The following values are all machine-learning estimates of the named functional's results, rather than calculations or measurements. Some random noise has been added.

The short answer is that the surrogate HSE06 pairwise binding energy for a pair of adjacent defects in SiGe, ordered as zinc blende (the real alloy is random) comprising substitutional La on the Ge site and one Cr atom in place of a host Si atom (remark: all defects neutral) is 2.56 eV.
As for the defect in Si made by adding an interstitial Nb atom to the P3V complex, the capture energy (drop in energy on adding one neutral interstitial to the neutral cluster) with surrogate HSE06 comes out at 2.14 eV.
Density functional theory with surrogate HSE06 puts the neutral-interstitial binding energy for the complex formed when an interstitial O atom joins a single N2V defect in Ge at about 1.6 eV.
According to surrogate HSE06, the pair binding energy (neutral charge states, negative if unbound) for the nearest-neighbour configuration of a single Fe atom replacing Si and substitutional Ta on the Si site in Si equals 2.3 eV.
Q: What is the surrogate HSE06 stepwise interstitial binding energy for Ge (Fd-3m) containing an extra Au atom between lattice sites attached to the Se4V complex (remark: all defects neutral)? A: about 2.1 eV.
Result for S at a site normally held by Ge with one Sr atom in place of a host Ge atom as its nearest neighbour in germanium, surrogate HSE06 level, pair binding energy (energy of the isolated neutral defects minus that of the neutral pair): 3.1 eV.
[surrogate HSE06] The binding energy (separated minus paired, all defects neutral) for one Ag atom in an interstitial position and Cd on the Ge sublattice in adjacent positions in the SiGe lattice is about 1.71 eV.
